Within ML-r2SCAN meta-GGA, the Mg3InGa (1 0 -2) surface (P2_1/m) is found to have a surface energy of 0.6 J/m2.
glassy Fe-Ca-Si (32 at.% Ca and 14 at.% Si, balance Fe) was studied in ML-r2SCAN meta-GGA (remark: a learned potential made the glass), where its formation energy equals 0.0 eV/atom.
HfTa2Mg2CuInSn2 (P3m1) was studied in ML-r2SCAN meta-GGA, where its shear modulus equals 58 GPa.
Within ML-r2SCAN meta-GGA, Pr2Fe4CoSi5Pb4 (P-42m) is found to have a resistivity at 300 K of 59 μΩ cm.